Calculated results with some random noise added

With approximate HSE06, we obtain for a nearest-neighbor pair of Ga substituting for Al and C at an Al site in α-Al2O3 (remark: C_Al–Ga_Al(-1) has rearranged away from the named sites) a binding energy (attraction positive) for C_Al(-1) + Ga_Al(0) → C_Al–Ga_Al(-1) of 0.27 eV. With approximate HSE06, we obtain for the Nb_Hf-V_Hf complex in monoclinic HfO2 (remark: Nb_Hf–v_Hf can rearrange into a lower defect; v_Hf(-4) may not be converged) a binding energy of the -3 complex of 1.35 eV. With approximate HSE06, we obtain for W on Hf's site next to a vacancy of O in Hf0.5Zr0.5O2 in hafnia's polar orthorhombic form, with Hf and Zr in alternate (001) planes (remark: some electrons of W_Hf–v_O(-3) may be the host's own) a ε(-2/-3) above the valence band maximum of 4.34 eV. With approximate HSE06, we obtain for a complex of antimony replacing a silicon atom and a F_i interstitial in diamond cubic Si in Fd-3m a complex binding energy with E_F at the conduction band's bottom of 1.25 eV.